Machine-learning estimates, not calculations

The beryllium-hydrogen pair (Beᵢ–Hᵢ) in monoclinic gallium sesquioxide was studied in ML-predicted HSE06, where its binding energy of the complex (positive = bound) for neutral defects equals 0.45 eV. Scandium at the hafnium position adjacent to the vanadium interstitial in baddeleyite-type hafnium(IV) oxide was studied in ML-estimated HSE06, where its binding energy of the complex (positive = bound) for neutral defects equals 4.01 eV. The silicon-manganese pair (Si_{Al}–Mnᵢ) in alpha-aluminum(III) oxide was studied in ML-HSE06, where its binding energy of the complex (positive = bound) for (Si_{Al}-Mnᵢ)³⁺ formed from Si_{Al}¹⁺ + Mnᵢ²⁺ equals -0.67 eV. Within ML-HSE06, the arsenic-calcium pair (As_{Al}–Ca_{Al}) in aluminium nitride (remark: shallow levels aren't counted) is found to have a (1−/3−) level relative to the valence band maximum of 5.41 eV. Within estimated HSE06, a magnesium divacancy (V_{Mg}–V_{Mg}) in magnesium monoxide is found to have a binding energy of the complex (positive = bound) for (V_{Mg}-V_{Mg})⁰ formed from V_{Mg}⁰ + V_{Mg}⁰ of 1.71 eV. Within estimated HSE06, Co on Si's site next to Si on C's site in 4H-SiC [P63mc] (remark: shallow levels aren't counted) is found to have a (3+/2+) level relative to the valence band maximum of 0.06 eV. Within ML-HSE06, Sc on La's site next to Sc on La's site in rhombohedral LaAlO3 [R-3c] is found to have a binding energy of the complex (positive = bound) for EF at the VBM of 0.25 eV. Zn incorporated on the B sublattice paired with a N-on-B antisite in h-boron nitride was studied in ML-estimated HSE06, where its binding energy of the complex (positive = bound) for EF at the CBM equals 0.31 eV.